Within ML-r2SCAN+D3, Ge–As–Te–Se glass (31 at.% Ge, 24 at.% As, 33 at.% Te and 12 at.% Se) (remark: a learned potential made the glass) is found to have a predicted band gap (tail states excluded) of 1.08 eV.

an aluminum(100) contact to single-layer MoSSe (S side down) was studied in ML-r2SCAN+rVV10, where its work of separation without relaxation equals 0.49 J m-2.